| compound | theory | remark | result |
|---|---|---|---|
| cubic BaO(100)/InSe(0001) (P63/mmc) heterojunction | ML-r2SCAN+rVV10 with HSE06 band edges | - | valence band offset ΔEv (positive if lower in InSe) 0.72 eV |
| cubic SrF2(111)/monoclinic Ba2Bi2O5(100) heterojunction | ML-r2SCAN+rVV10 with HSE06 band edges | - | valence band offset ΔEv (positive if lower in Ba2Bi2O5) -3.98 eV |
| Cmc21 HfGeTe4(010) on Pnma MoO3(100) | ML-r2SCAN+rVV10 with HSE06 band edges | - | valence band offset ΔEv (positive if lower in MoO3) 3.06 eV |
| Cmc21 Bi2SiO5(100) on C2/c Y2MoO6(010), fit 2 | ML-r2SCAN+rVV10 with HSE06 band edges | - | valence band offset ΔEv (positive if lower in Y2MoO6) -0.12 eV |
| tetragonal InGaAs2(100) [zincblende (110)]/cubic CaSnO3(100) heterojunction | ML-r2SCAN+rVV10 with HSE06 band edges | - | valence band offset ΔEv (positive if lower in CaSnO3) 2.50 eV |
| cubic CaTe(100)/cubic InSb(110) heterojunction | ML-r2SCAN+rVV10 with HSE06 band edges | - | valence band offset ΔEv (positive if lower in InSb) -0.73 eV |
| Pnma BaCu2S2(100) on Pnma MoO3(100) | ML-r2SCAN+rVV10 with HSE06 band edges | - | valence band offset ΔEv (positive if lower in MoO3) 2.62 eV |
| tetragonal CuAlSe2(101)/orthorhombic KO(110) heterojunction | ML-r2SCAN+rVV10 with HSE06 band edges | - | valence band offset ΔEv (positive if lower in KO) 0.22 eV |
| monoclinic Ga4GeO8(20-1)/hexagonal ZnO(11-20) heterojunction | ML-r2SCAN+rVV10 with HSE06 band edges | - | valence band offset ΔEv (positive if lower in ZnO) -1.64 eV |
| trigonal GeO2(10-10)/orthorhombic In4Se3(010) heterojunction | ML-r2SCAN+rVV10 with HSE06 band edges | - | valence band offset ΔEv (positive if lower in In4Se3) -3.75 eV |
| P21/c La2SiO5(010) on P63/mmc MoSe2(0001) | ML-r2SCAN+rVV10 with HSE06 band edges | - | valence band offset ΔEv (positive if lower in MoSe2) -1.62 eV |
| rhombohedral NaHoS2(10-14)/orthorhombic LaOS(201) heterojunction | ML-r2SCAN+rVV10 with HSE06 band edges | 4f levels left out | valence band offset ΔEv (positive if lower in LaOS) -0.89 eV |
| Nowotny–Juza LiZnP(110)/cubic SrSe(100) heterojunction | ML-r2SCAN+rVV10 with HSE06 band edges | - | valence band offset ΔEv (positive if lower in SrSe) 1.20 eV |
| spinel MgSc2S4(100)/tetragonal CuInS2(101) heterojunction | ML-r2SCAN+rVV10 with HSE06 band edges | - | valence band offset ΔEv (positive if lower in CuInS2) -1.28 eV |
| orthorhombic BiInO3(110)/tetragonal Bi2O2Te(103) heterojunction | ML-r2SCAN+rVV10 with HSE06 band edges | - | valence band offset ΔEv (positive if lower in Bi2O2Te) -1.81 eV |
| orthorhombic CaNb2O4(100)/chalcopyrite MgGeP2(001) heterojunction | ML-r2SCAN+rVV10 with HSE06 band edges | - | valence band offset ΔEv (positive if lower in MgGeP2) 0.70 eV |
| rhombohedral NaHoS2(0001)/cubic SrSe(100) heterojunction | ML-r2SCAN+rVV10 with HSE06 band edges | 4f levels left out | valence band offset ΔEv (positive if lower in SrSe) -0.08 eV |
| cubic Rb3AuO(110)/Cs2SeBr6(110) (Fm-3m) heterojunction | ML-r2SCAN+rVV10 with HSE06 band edges | - | valence band offset ΔEv (positive if lower in Cs2SeBr6) 1.45 eV |
| cubic SiC2N4(110)/cubic MnS(100) heterojunction | ML-r2SCAN+rVV10 with HSE06 band edges | - | valence band offset ΔEv (positive if lower in MnS) -2.06 eV |
| tetragonal Li2CN2(100)/pyrochlore-type La2Zr2O7(110) heterojunction | ML-r2SCAN+rVV10 with HSE06 band edges | - | valence band offset ΔEv (positive if lower in La2Zr2O7) 1.43 eV |
| pyroxene-type BiGaO3(001)/monoclinic Lu2SiO5(11-1) heterojunction | ML-r2SCAN+rVV10 with HSE06 band edges | - | valence band offset ΔEv (positive if lower in Lu2SiO5) 1.04 eV |
| I41/a SrMoO4(101) on Pnma GeS(001), fit 3 | ML-r2SCAN+rVV10 with HSE06 band edges | - | valence band offset ΔEv (positive if lower in GeS) -2.51 eV |
| R-3m BaTiF6(11-20) on Fd-3m Si(100), fit 3 | ML-r2SCAN+rVV10 with HSE06 band edges | - | valence band offset ΔEv (positive if lower in Si) -5.82 eV |
| Pm-3m RbCaF3(100) on Fm-3m CaS(100), fit 2 | ML-r2SCAN+rVV10 with HSE06 band edges | - | valence band offset ΔEv (positive if lower in CaS) -4.67 eV |